Output of a DFT surrogate for known or invented materials (not simulated directly):

## Ti6AlC4 (Cmcm, orthorhombic), (001) facet
ML-DFT (r2SCAN) results
work function: 3.80 eV